Rough figures, taken from calculations and perturbed at random

Q: What does approximate HSE06 give for substitutional aluminum on the hafnium sublattice next to a N_O substitution in HfZrO4 in Pc (an ordered alloy)?
A: The +1/-2 thermodynamic level (from VBM) is 2.21 eV.

Q: What does approximate r2SCAN give for the -4 state of substitutional Ca on the B sublattice diffusing with a B vacancy in BAs (zinc-blende) (remark: The guest and the vacancy have formal charges of one sign, so they may repel, and be kept together only by the definition; The r2SCAN search in 216 sites also met a path whose top is at only about 3.2 eV)?
A: The migration barrier (in all three dimensions) is 3.62 eV.

Task: estimate the approximate HSE06 result for the Al_Si-Ge_Si complex in α-quartz SiO2 in P3221.
Answer: stabilization energy of the pair in Al_Si(0) + Ge_Si(0) → Al_Si–Ge_Si(0) 0.55 eV

Task: estimate the approximate HSE06 result for Zr on the Al sublattice next to Sc substituting for Al in wurtzite AlN in P63mc.
Answer: 0/-1 thermodynamic level (from VBM) 4.52 eV

Q: What does approximate HSE06 give for substitutional Ga on the Si site with substitutional S on the C site as its nearest neighbour in 4H-SiC?
A: The association energy for Ga_Si(-1) + S_C(+1) → Ga_Si–S_C(0) is 1.01 eV.

Q: What does approximate HSE06 give for a nearest-neighbor pair of a tungsten atom occupying an indium site and nitrogen in place of one oxygen atom in InGaZnO4 in P2/m (an ordered alloy) (remark: N_O–W_In(+5) is lower with its parts further apart; the host may rearrange around N_O–W_In(+5); N_O–W_In(+5) may not be converged)?
A: The distance of the +5/+2 level below the conduction band is 1.96 eV.

Task: estimate the approximate HSE06 result for the 1NN complex of the Zn-on-Al substitution with Hf occupying one Al site in α-Al2O3 (remark: Hf_Al–Zn_Al(-2) is lower with its parts further apart).
Answer: defect-pair binding energy for Hf_Al(-1) + Zn_Al(-1) → Hf_Al–Zn_Al(-2) -0.2 eV

Q: What does approximate HSE06 give for one Na atom in place of a host Zn atom with a single Na atom replacing Zn as its nearest neighbour in sphalerite (ZnS)?
A: The binding energy of the neutral pair is 1.41 eV.

Task: estimate the approximate r2SCAN result for vacancy-mediated F_O (V_O partner) [+3] in TiO2 in P42/mnm (rutile) (remark: The guest and the vacancy have formal charges of one sign, so they may repel, and be kept together only by the definition).
Answer: migration barrier (in all three dimensions) 0.74 eV

Q: What does approximate HSE06 give for the F_O-V_Mg pair in MgO in Fm-3m?
A: The complex binding energy, F_O(+1) + v_Mg(+1) → F_O–v_Mg(+2) is 0.52 eV.

Q: What does approximate HSE06 give for In replacing a Hf atom paired with Ti on the Hf site in monoclinic HfO2 in P21/c?
A: The ε(-2/-3) above the valence band maximum is 5.63 eV.

Q: What does approximate HSE06 give for the first-neighbour pair formed by the In vacancy and Mg occupying one In site in bixbyite In2O3?
A: The ε(-1/-3) measured down from the conduction band edge is -0.13 eV.

Task: estimate the approximate HSE06 result for the Cd_Ga-Be_i pair in alpha-GaN.
Answer: binding energy of the neutral pair 4.12 eV

Task: estimate the approximate r2SCAN result for Ga-site Sn with an adjacent Ga vacancy [-2] in zinc-blende GaP.
Answer: energy barrier for diffusion (excluding formation) (in all three dimensions) 2.68 eV

Task: estimate the approximate r2SCAN result for the +2 state of interstitial Be in InGaAs2 (ordered zinc-blende).
Answer: diffusion barrier (within the (0 0 1) plane) 1.19 eV

Q: What does approximate HSE06 give for Al substituting for Si paired with one Si atom in place of a host Hf atom at nearest-neighbour distance in hafnon, HfSiO4 (remark: Al_Si–Si_Hf can rearrange into a lower defect)?
A: The binding energy for E_F pinned at the conduction band's bottom is -0.42 eV.